Estimates, from a fitted model

# ML-estimated band gap [eV]; ML-estimated thermal conductivity [W/(cm K)]; ML-estimated elastic modulus [GPa]
Sr$_{4}$Ni$_{2}$Bi$_{4}$Br$_{6}$O$_{9}$ is 2.44 0.009 58
Tl$_{2}$PtF$_{2.4}$Br$_{3.6}$ is 1.83 0.0051 21.1
K$_{0.2}$Al$_{1.8}$ZnSe$_{4}$ is 3.27 0.021 57
Ho$_{1.8}$Gd$_{0.2}$HfS$_{5}$ is 1.57 0.011 114
BaCd2N2 is 0.96 0.052 120
Rb$_{8}$SnSb$_{4}$ [#227] is 0.63 0.0054 16.4
KTa$_{0.98}$P$_{0.02}$O$_{3}$ is 3.53 0.11 297
Cs$_{6}$MoN$_{4}$ is 1.58 0.010 19.7
Yb$_{0.04}$Gd$_{0.96}$V$_{2}$BiO$_{8}$ is 2.69 0.022 101
Co$_{6}$Se$_{5}$Cl$_{2}$ is 1.21 0.035 49.8
MnZr$_{0.7}$Ti$_{0.3}$Se$_{3}$ is 0.73 0.011 65
LiHgN is 0.77 0.055 92
Gd$_{0.6}$La$_{2.4}$GaO$_{6}$ is 5.21 0.024 139
Li$_{9}$FeW$_{6}$O$_{24}$ is 2.64 0.029 106
Si0.95Se0.05O2 is 7.52 0.045 93
Pr$_{3}$MoCl$_{3}$O$_{6}$ is 3.05 0.015 109
Al2GeO5 is 7.10 0.08 240
Mn$_{3}$Te$_{0.95}$P$_{0.05}$O$_{6}$ is 2.80 0.034 124
Bi$_{3}$AsO$_{7}$ is 3.04 0.013 83
Er$_{2}$La$_{0.4}$RbS$_{7}$Y$_{0.6}$ is 2.30 0.012 64
Si$_{3}$Fe$_{2}$ is 0.57 0.11 302
LiAg3HfTe4 [P-43m] is 1.77 0.008 27.8
Cs$_{2}$Ge$_{0.7}$Si$_{0.3}$Te$_{3}$ is 1.34 0.0051 14.9
In$_{1.4}$Y$_{0.6}$As$_{3}$H$_{3}$O$_{9}$ is 4.17 0.018 52
FeBi0.768Sb0.192O3 is 2.11 0.027 118
Sr$_{2}$YGaS$_{5}$ is 3.18 0.012 71
Na$_{2}$SrHfS$_{4}$ is 3.43 0.019 62
PtWO$_{4}$ is 1.59 0.08 177
Hg$_{3}$AsO$_{4}$I is 2.63 0.009 43.8
Zn$_{2}$MoS$_{7}$Se is 1.97 0.018 38.0
Li$_{0.15}$Na$_{0.85}$InS$_{2}$ is 2.74 0.015 68
Nd$_{3.97}$Gd$_{0.03}$S$_{7}$ is 2.36 0.016 99